According to ML-r2SCAN with hybrid band edges, a-ScYO3/GaN (remark: a learned potential made the glass; this method failed a lab check) has an electron barrier of 1.55 eV.
According to ML-r2SCAN with hybrid band edges, a-Hf0.9La0.1O1.95/GaN (remark: a learned potential made the glass; this method failed a lab check) has an electron barrier of 1.88 eV.
According to ML-r2SCAN with hybrid band edges, a-Ta0.6Pr0.4O2.1/4H-SiC (remark: a learned potential made the glass; this method failed a lab check; 4f levels left out) has an electron barrier of 0.35 eV.
According to ML-r2SCAN with hybrid band edges, a-Pr0.8Be0.2O0.85N0.37/1L WSe2 (remark: a learned potential made the glass; this method failed a lab check; 4f levels left out) has an electron barrier of 2.05 eV.
According to ML-r2SCAN with hybrid band edges, a-Zr0.8Be0.2O1.8/InP (remark: a learned potential made the glass; this method failed a lab check) has an electron barrier of 2.24 eV.
At the ML-r2SCAN with hybrid band edges level, a-P2O5/1L WSe2 (remark: a learned potential made the glass; this method failed a lab check) shows an electron barrier of 1.76 eV.
According to ML-r2SCAN with hybrid band edges, amorphous Zn0.6Si0.4O1.4 on GaN (remark: a learned potential made the glass; this method failed a lab check) has an electron barrier of 1.45 eV.
At the ML-r2SCAN with hybrid band edges level, amorphous BaTiO3 on monolayer WS2 (remark: a learned potential made the glass; this method failed a lab check) shows an electron barrier of 3.03 eV.
At the ML-r2SCAN with hybrid band edges level, amorphous La0.7Nb0.3O1.8 on 4H-SiC (remark: a learned potential made the glass; this method failed a lab check) shows an electron barrier of 0.07 eV.
At the ML-r2SCAN with hybrid band edges level, amorphous PScO4 on monolayer MoS2 (remark: a learned potential made the glass; this method failed a lab check) shows an electron barrier of 2.77 eV.
At the ML-r2SCAN with hybrid band edges level, a-Ga2Hf2O7/1L WSe2 (remark: a learned potential made the glass; this method failed a lab check) shows an electron barrier of 0.67 eV.
According to ML-r2SCAN with hybrid band edges, amorphous Si0.9Hf0.1O2 on monolayer MoS2 (remark: a learned potential made the glass; this method failed a lab check) has an electron barrier of 3.13 eV.